Surrogate-model predictions:

Compound	Space group	Theory	Estimated band gap [eV]
VNaRb3Cl6	R-3c	ML-HSE06	4.29
V3SO5F11	C2221	ML-HSE06	4.15
AgYPbS3	C2/m	ML-HSE06	1.78
PtSi2O6	P42/mnm	ML-HSE06	3.60
C8H9IO2	Cmc21	ML-G0W0 with spin-orbit coupling	5.66
BaAmO4	Cm	ML-HSE06	1.96
SrRbCsH4	I4mm	ML-HSE06	3.92
Hg2OsCl8	C2/m	ML-HSE06	1.89
Ag4Ba9Sb6P18	I-42m	ML-DD-r²SCANH with spin-orbit coupling	1.13
Sn4CoYBa6O18	P-62m	ML-HSE06	1.86
UNiNaS3	Cmcm	ML-HSE06	1.19
SbNaCaTe2	Cmc21	ML-HSE06	0.75